Surrogate-model predictions for materials that may not exist.

With ML-r2SCAN+rVV10 with HSE06 band edges, we obtain for monolayer MoTe2 on Ti(0001) (remark: this method failed a lab check) an electron barrier of 0.62 eV.